| Formula | Functional | Remark | Work of interfacial separation [J/m2] |
|---|---|---|---|
| film of orthorhombic Sr2Ge (100) on monoclinic BiVO4 (010) | ML-r²SCAN+rVV10 | this method failed a lab check | 1.4 |
| film of cubic MgPd (100) on defect chalcopyrite ZnAl2Se4 (001), lattice match 2 | ML-r²SCAN+rVV10 | this method failed a lab check | 1.5 |
| film of tetragonal ZrO2 (101) on cubic FeNi3 (100) | ML-r²SCAN+rVV10 | this method failed a lab check | 2.1 |
| film of hexagonal Ti2AlC (0001) on InSe (0001) [P63/mmc] | ML-r²SCAN+rVV10 | this method failed a lab check | 2.5 |
| Fm-3m Ag(111) on P63/mmc SrCuAs(10-10) | ML-r²SCAN+rVV10 | this method failed a lab check | 1.2 |
| film of trigonal CaMg2As2 (0001) on monoclinic MoO2 (010), lattice match 2 | ML-r²SCAN+rVV10 | this method failed a lab check | 1.0 |
| film of zinc-blende ZnTe (110) on orthorhombic LiB3O5 (100) | ML-r²SCAN+rVV10 | this method failed a lab check | 0.3 |
| film of rhombohedral GeSb2Te4 (0001) on cubic Mo3Si (100), lattice match 2 | ML-r²SCAN+rVV10 | this method failed a lab check | 2.0 |